* Ba0.5Sr0.5Hf0.75Ti0.25O3–KNbO3 heterointerface on a (001) SrTiO3 substrate: an ML model of a dielectric-dependent hybrid + spin-orbit coupling (remark: this method failed a lab check) electron barrier from the first layer into the second -1.6 eV
* PbTiO3–BiGaO3 heterointerface on a (001) NaSbO3 substrate: an ML model of a dielectric-dependent hybrid + spin-orbit coupling (remark: this method failed a lab check) electron barrier from the first layer into the second 0.8 eV
* CaSnO3–LaAlO3 heterointerface on a (001) SrZr0.75Hf0.25O3 substrate: an ML model of a dielectric-dependent hybrid + spin-orbit coupling (remark: this method failed a lab check) electron barrier from the first layer into the second 1.4 eV
* β-Al0.25In0.25Ga1.5O3–β-Al1.25Ga0.75O3 heterointerface on a (010) β-Ga2O3 substrate: an ML model of a dielectric-dependent hybrid + spin-orbit coupling (remark: this method failed a lab check) electron barrier from the first layer into the second 1.3 eV
* β-Al1.5In0.5O3/β-Al0.5Ga1.5O3 on β-Al0.75In0.5Ga0.75O3(001): an ML model of a dielectric-dependent hybrid + spin-orbit coupling (remark: this method failed a lab check) electron barrier from the first layer into the second -0.5 eV
* LaAl0.75Lu0.25O3–PbSiO3 heterointerface on a (001) YLuO3 substrate: an ML model of a dielectric-dependent hybrid + spin-orbit coupling (remark: this method failed a lab check) electron barrier from the first layer into the second -3.6 eV
* AgTaO3/SrTiO3 on CaTiO3(001): an ML model of a dielectric-dependent hybrid + spin-orbit coupling (remark: this method failed a lab check) electron barrier from the first layer into the second -0.1 eV
* β-Al0.25Ga1.75O3–β-Al0.5In0.5GaO3 heterointerface on a (−201) β-Al1.25In0.25Ga0.5O3 substrate: an ML model of a dielectric-dependent hybrid + spin-orbit coupling (remark: this method failed a lab check) electron barrier from the first layer into the second -0.1 eV